# Properties predicted by machine learning for real and hypothetical materials (not simulated directly)

## YAg/CdSe(000$\bar{1}$) interface
ML-r²SCAN results
interface energy: -1.80 J/m²

## Hf$_{2}$Pd/InAlAs$_{2}$(110) interface
ML-r²SCAN results
interface energy: 0.37 J/m²

## NbNi$_{3}$/β-Ga$_{2}$O$_{3}$(001) interface
ML-r²SCAN results
interface energy: 1.27 J/m²

## VPt$_{2}$/Ge(001) interface
ML-r²SCAN results
interface energy: 0.50 J/m²

## YRh$_{2}$/GaAs(110) interface
ML-r²SCAN results
interface energy: 0.15 J/m²

## ScP/Ge(110) interface
ML-r²SCAN results
interface energy: 0.78 J/m²

## Ta$_{2}$Se/CdTe(001) interface
ML-r²SCAN results
interface energy: 0.14 J/m²

## ZrSi$_{2}$/GaN(10$\bar{1}$0) interface
ML-r²SCAN results
interface energy: 0.76 J/m²

## VNi$_{2}$/Ge(111) interface
ML-r²SCAN results
interface energy: 0.53 J/m²

## ScNi$_{2}$Ga/AlGaSb$_{2}$(110) interface
ML-r²SCAN results
interface energy: 0.27 J/m²

## LaSi/3C-SiC(110) interface
ML-r²SCAN results
interface energy: 1.94 J/m²

## ErS/Ge(001) interface
ML-r²SCAN results
interface energy: 0.50 J/m²

## Ba/CdZnTe$_{2}$(001) interface
ML-r²SCAN results
interface energy: -3.92 J/m²

## CuGa$_{2}$/BP(110) interface
ML-r²SCAN results
interface energy: 1.48 J/m²

## PtGe/α-Ga$_{2}$O$_{3}$(11$\bar{2}$0) interface
ML-r²SCAN results
interface energy: 1.46 J/m²

## Ti3Sb on InP(001)
ML-r²SCAN results
interface energy: -0.56 J/m²

## VSi$_{2}$/InAs(001) interface
ML-r²SCAN results
interface energy: 1.64 J/m²

## Co$_{2}$Si/AlGaN$_{2}$(10$\bar{1}$0) interface
ML-r²SCAN results
interface energy: 2.37 J/m²

## NiGa/In$_{2}$AsP(110) interface
ML-r²SCAN results
interface energy: 0.88 J/m²

## Nb$_{5}$Sb$_{4}$/β-Ga$_{2}$O$_{3}$(100) interface
ML-r²SCAN results
interface energy: 0.75 J/m²

## GdB$_{6}$/InAlAs$_{2}$(110) interface
ML-r²SCAN results
interface energy: 0.94 J/m²

## BeAu/GaN(000$\bar{1}$) interface
ML-r²SCAN results
interface energy: 0.28 J/m²

## LaSi on α-Ga2O3(11-20)
ML-r²SCAN results
interface energy: -4.68 J/m²

## IrTe$_{2}$/O-terminated diamond(001) interface
ML-r²SCAN results
interface energy: -0.80 J/m²